Estimated by a model fitted to DFT

Calculations on cubic Mo3Ge(100)/orthorhombic AlGaN2(010) [wurtzite (10-10)] with estimated r²SCAN+rVV10 (remark: this method failed a lab check: work of separation) yield a work of separation (WoS) of 2.76 J/m^2. Calculations on trigonal PtTe2(0001)/cubic Cs2ZrCl6(111) with estimated r²SCAN+rVV10 (remark: this method failed a lab check: work of separation) yield a work of separation (WoS) of 0.24 J/m^2. With estimated r²SCAN+rVV10, we obtain for Cd(0001) on Ru-ended RuSi(111) (caesium chloride structure) (remark: this method has passed no lab check, and failed one on pairs that react) an interfacial cleavage energy of 2.23 J/m^2. With estimated r²SCAN+rVV10, we obtain for trigonal PtSe2(0001)/hexagonal Er(0001) a work of separation (WoS) of 2.84 J/m^2. With estimated r²SCAN+rVV10, we obtain for orthorhombic Ta5B6(010)/orthorhombic Li3PO4(100) (remark: this method failed a lab check: work of separation) a work of separation (WoS) of 0.77 J/m^2. With estimated r²SCAN+rVV10, we obtain for orthorhombic Pt3Ge2(001)/cubic SrTiO3(100) (remark: this method failed a lab check: work of separation) a work of separation (WoS) of 1.02 J/m^2. Calculations on hexagonal Hf2S(10-10)/orthorhombic V2B3(010) with estimated r²SCAN+rVV10 yield a work of separation (WoS) of 3.31 J/m^2. With estimated r²SCAN+rVV10, we obtain for hexagonal La(0001)/rhombohedral NaScO2(0001) (remark: this method failed a lab check: work of separation) a work of separation (WoS) of 1.04 J/m^2. Calculations on tetragonal Zr5Te4(100)/orthorhombic Ir2Si(001) with estimated r²SCAN+rVV10 yield a work of separation (WoS) of 1.69 J/m^2. Calculations on cubic YMg(111)/orthorhombic Cr3C(010) with estimated r²SCAN+rVV10 yield a work of separation (WoS) of 3.51 J/m^2. With estimated r²SCAN+rVV10, we obtain for tetragonal NbGa3(112)/hexagonal Ti(10-10) a work of separation (WoS) of 3.97 J/m^2. Calculations on P63/mmc Ti2AlC(0001) on Pm-3m ScPt(111) with estimated r²SCAN+rVV10 yield a work of separation (WoS) of 3.73 J/m^2. Calculations on monoclinic Y2Si2O7(110)/orthorhombic Ag3PS4(100) with estimated r²SCAN+rVV10 yield a work of separation (WoS) of 0.59 J/m^2. With estimated r²SCAN+rVV10, we obtain for monoclinic Ni3Sn4(001)/rhombohedral LaCuO2(11-20) (remark: this method failed a lab check: work of separation) a work of separation (WoS) of 0.89 J/m^2. Calculations on monoclinic Nb2Se(001)/cubic TiC(100) with estimated r²SCAN+rVV10 yield a work of separation (WoS) of 1.35 J/m^2. Calculations on orthorhombic Pt2Ge3(201)/rhombohedral Pt2Te3(0001) with estimated r²SCAN+rVV10 yield a work of separation (WoS) of 0.79 J/m^2. Calculations on MgWO4(−111) (wolframite type) covered by Sr(111) with estimated r²SCAN+rVV10 (remark: this method failed a lab check: a work of adhesion's change between two substrates) yield an interfacial cleavage energy of 1.32 J/m^2. With estimated r²SCAN+rVV10, we obtain for cubic GeTe(110)/cubic HfO2(110) a work of separation (WoS) of 0.79 J/m^2. With estimated r²SCAN+rVV10, we obtain for tetragonal TiAl3(112)/hexagonal ScB2(0001) a work of separation (WoS) of 4.76 J/m^2. Calculations on N-ended MoN(11−20) (δ-MoN type) covered by Sr(111) with estimated r²SCAN+rVV10 (remark: this method has passed no lab check, and failed one on pairs that react) yield an interfacial cleavage energy of 2.3 J/m^2. Calculations on hexagonal TiSe(10-10)/orthorhombic HfGe2(001) with estimated r²SCAN+rVV10 yield a work of separation (WoS) of 1.26 J/m^2. With estimated r²SCAN+rVV10, we obtain for I4/mmm ZrH2(101) on R-3 CaSnO3(01-12) (remark: this method failed a lab check: work of separation) a work of separation (WoS) of 1.71 J/m^2. Calculations on cubic SrHg(110)/orthorhombic CsPbBr3(010) with estimated r²SCAN+rVV10 (remark: this method failed a lab check: work of separation) yield a work of separation (WoS) of 1.02 J/m^2. Calculations on tetragonal NbP(103)/monoclinic NbSe3(10-1) with estimated r²SCAN+rVV10 yield a work of separation (WoS) of 0.57 J/m^2. With estimated r²SCAN+rVV10, we obtain for cubic TbHg(111)/cubic YPtSb(110) (remark: this method failed a lab check: work of separation) a work of separation (WoS) of 2.09 J/m^2. With estimated r²SCAN+rVV10, we obtain for cubic ZrN(100)/trigonal PtS2(0001) (remark: this method failed a lab check: work of separation) a work of separation (WoS) of 1.82 J/m^2. With estimated r²SCAN+rVV10, we obtain for tetragonal Y2Ge2O7(001)/tetragonal Sr4P2O(001) a work of separation (WoS) of 1.27 J/m^2. Calculations on cubic InTe(100)/cubic BN(110) with estimated r²SCAN+rVV10 (remark: this method failed a lab check: work of separation) yield a work of separation (WoS) of 0.29 J/m^2. With estimated r²SCAN+rVV10, we obtain for monoclinic TaTe2(20-1)/rhombohedral TlBiS2(10-14) (remark: this method failed a lab check: work of separation) a work of separation (WoS) of 0.39 J/m^2. Calculations on Al-ended V2AlC(0001) (211 MAX type) covered by K(110) with estimated r²SCAN+rVV10 (remark: this method has passed no lab check, and failed one on pairs that react) yield an interfacial cleavage energy of 0.84 J/m^2. Calculations on cubic HoTl(110)/orthorhombic HfSi(001) with estimated r²SCAN+rVV10 yield a work of separation (WoS) of 2.26 J/m^2. Calculations on WO2(111) (tugarinovite type) covered by Pt(111) with estimated r²SCAN+rVV10 (remark: this method has passed no lab check, and failed one on pairs that react) yield an interfacial cleavage energy of 2.26 J/m^2.